Properties predicted by machine learning for materials that may not exist (not first-principles results)

At the ML-DFT (r2SCAN) level, BaRuSnP [P4/nmm] shows an Im ε_inter at ħω = 2 eV of 10.3.

According to ML-r2SCAN+rVV10, Cd2 K2 Te3 [P41212] has an estimated smallest valence-to-conduction band separation at the same k-point of 1.66 eV.

According to ML-r2SCAN shifted to the HSE06 gap, Al3 Na1 Te3 [P63/m] has a limiting efficiency of a 0.5-micrometre-thick solar cell based on the direct absorption spectrum of 16.1 %.

At the ML-r2SCAN shifted to the HSE06 gap level, Bi2 S5 Th1 [Pnma] shows a double refraction at long wavelengths of 0.117.

According to ML-hybrid DFT (HSE06), Br1 S2 Sb1 [R-3m] has an estimated smallest valence-to-conduction band separation at the same k-point of 1.58 eV.

According to ML-DFT (r2SCAN), Ag2SnTe2Se [Cmc21] (at 300 K) has a frequency at 90% cumulative lattice thermal conductivity of 77 cm^-1.

At the ML-DFT (r2SCAN) level, As1 Mo1 Te2 Ti2 [P4/mmm] shows a magnitude of the spin polarisation of the Fermi-level density of states of 0.9 %.

At the ML-DFT (r2SCAN) level, Ca2 Ge1 P3 Pt4 [P-4m2] shows a DOS at EF with SOC of 0.512 per eV per atom.

According to ML-DFT (r2SCAN), Nb3 V2 W3 [P-3m1] has a density ρ of 12.0 g cm⁻³.

At the ML-DFT (r2SCAN) level, Ba1 Cu2 Ge1 In1 Sc7 Y1 [P4mm] shows an Im ε_inter at ħω = 3 eV of 9.5.

At the ML-DFT (r2SCAN) level, F15 Ga1 Si3 Ti2 [P4122] shows a specific heat cv at 298 K of 0.765 J g⁻¹ K⁻¹.

At the ML-DFT (r2SCAN) level, Au3 Mg2 Sc1 [P4/mmm] shows an Im ε_inter at ħω = 3 eV of 6.62.

According to ML-DFT (r2SCAN), As1 Au3 Ba4 [R-3m] has an Im ε_inter at ħω = 1.5 eV of 10.9.

At the ML-r2SCAN+U level, Al2 Co1 Dy3 O9 [P-3m1] shows a C44 of 141.2 GPa.

According to ML-DFT (r2SCAN), Ba1 F10 Pd2 [Cm] (at 300 K) has a coherences' conductivity κC as a percentage of total lattice thermal conductivity of 20.4.

At the ML-DFT (r2SCAN) level, NbNi4Ca4 [I4/mmm] shows a formation energy with SOC of -0.06 eV per atom.

At the ML-DFT (r2SCAN) level, Ag4 Ir3 Pd2 Pt6 [C2/m] shows a V/N of 15.6 Å^3/atom.

At the ML-r2SCAN + SOC level, Cu2 Ga2 In2 Se7 Sr2 Te2 [C2/m] shows a conduction-band spin splitting of 0.0 meV.

At the ML-r2SCAN+rVV10 level, F6 Pd1 [Pnma] shows an ωp,min of 0.67 eV.

At the ML-r2SCAN shifted to the HSE06 gap level, Nb1 O5 P1 [C2/c] shows a direct absorption onset at α = 1 μm⁻¹ of 4.58 eV.

At the ML-r2SCAN+rVV10 level, Bi2 Br2 C1 [Pmmn] shows a rate of change of the band gap with pressure of -120 meV/GPa.

At the ML-r2SCAN+rVV10 level, HfIr3(110) (Pm-3m) with a ScB2(0001) (P6/mmm) overlayer shows a contact potential difference Φ(ScB2) − Φ(HfIr3) of 0.74 eV.

According to ML-r2SCAN+rVV10 shifted to the HSE06 gap, Am2 Mn1 Si1 Te4 [I-42m] has a refractive index for 589 nm light polarised normal to the c axis of 3.28.

At the ML-DFT (r2SCAN) level, F1 Na5 [Cm] shows an atomization energy per atom of 1.98 eV per atom.

At the ML-r2SCAN+rVV10 level, Cs1 Pt1 Rb1 Sb2 [Imm2] shows a hole effective mass along the c axis of 0.83 m_e.

According to ML-r2SCAN+rVV10, S4 Te1 Zr1 [P4/mmm] has a vibrational energy at 0 K of 35.4 meV/atom.

According to ML-DFT (r2SCAN), Bi1 O5 P1 Sr1 [P-1] has a hole polaron binding energy of 262 meV.

At the ML-DFT (r2SCAN) level, Ca1 In2 O6 Zr1 [R3] shows an estimated V(∂Eg^dir/∂V) of -5.92 eV.

According to ML-DFT (r2SCAN), Zr3MnCuRhAu2 [Cmcm] has an absorption cross section per unit volume of a small sphere in water from 400 to 700 nm of 13.7 μm²/μm³.

At the ML-DFT (r2SCAN) level, Ga4 La2 Pd1 Zn3 [P-4m2] shows a mean sound velocity vm of 2.61 km s⁻¹.

According to ML-r2SCAN+rVV10, K4 Pu3 S8 Zr1 [R-3m] has a cohesion energy calculated with SO coupling of 4.71 eV per atom.

According to ML-DFT (r2SCAN), the (210) surface plane of Al1 Se3 Y1 [Pnma] has an energy of filled surface states above the top of the valence band of 0.261 eV.